# ML estimates (not calculations)

* Ca5Pt2Bi (space group I4/mcm): ML-GGA-PBEsol intrinsic resistivity at 300 K 59 μΩ·cm